ML-estimated Debye temperature [MnTaAl] = 320 K

Ho5Pd2Ag1.6Cu2.4 is characterized by an ML-estimated Debye temperature θ_D of 223 kelvin.

Assume the ML-estimated Debye characteristic temperature of CaZn1.98Cd0.02Sb2 is 231 K.

A: Ni2ZrSi has an ML-estimated Debye temperature of 331 K.

Caption: KCuZrO3 (Pnma) unit cell. ML-estimated characteristic Debye temperature: 348 K.